Estimates, from a fitted model

# ML-estimated highest optical mode frequency [THz]; ML-estimated melting point [K]; ML-estimated bulk modulus [GPa]; ML-estimated thermal conductivity κ [W/(m K)]
RuAgV$_2$S$_7$: 13.9, 1169, 53, 1.60
Lu$_2$Se$_{0.25}$S$_{2.75}$: 10.1, 1911, 75, 2.32
Li$_2$SiN$_2$: 28.1, 1594, 112, 10.7
RhNb$_2$Br$_{13}$: 9.20, 587, 11.8, 0.79
KMnAg7GeS7: 11.2, 1051, 47.6, 0.341
RuC$_2$N: 54.1, 1221, 147, 28.0
CdTl$_2$I$_4$: 3.75, 610, 13.6, 0.301
NCoB14: 36.4, 2104, 217, 24.0
Bi$_2$B$_2$SbAsSe$_9$: 19.8, 853, 31.1, 0.58
AgCoV$_4$C$_4$O$_{14}$: 42.1, 1292, 113, 3.18
SnGa$_2$Cl$_6$O: 20.9, 494, 15.1, 0.75
Mg$_2$NaIO$_6$: 21.9, 1473, 97, 3.44
InP$_{0.6}$Sb$_{0.4}$: 9.43, 985, 60, 6.9
Na4ZnP2: 11.7, 1057, 26.8, 2.31
YGa3(AlO3)4 (space group R32): 24.5, 1857, 220, 5.0
Gd3B5O12: 37.5, 1720, 171, 6.4
LuFe$_3$B$_4$O$_{12}$: 39.5, 1520, 177, 6.8
Br$_4$Li$_2$Pd: 9.97, 669, 17.4, 1.22
Pd$_2$Y: 6.90, 1781, 127, 24.0
Rb$_6$POs$_3$IBr$_{24}$: 10.0, 583, 10.8, 0.446
Cu$_6$Ge$_5$Sb$_2$Se$_{14}$: 8.25, 879, 46.1, 1.17
KSeGeN (space group Pnma): 26.9, 929, 35.6, 2.55
Nd4In5Se13 (space group Pbam): 6.49, 1347, 61, 0.83
Hf$_{0.81}$Zr$_{0.19}$SiO$_4$: 30.8, 2182, 242, 9.6